{"compound": "PdMoZr2", "space_group": "Fm-3m, #225", "method": "ML-DFT-r2SCAN", "electronic DOS g(EF) [per eV per atom]": 0.463}
{"compound": "In3ScCa2", "space_group": "R-3m, #166", "method": "ML-DFT-r2SCAN", "electronic DOS g(EF) [per eV per atom]": 0.556}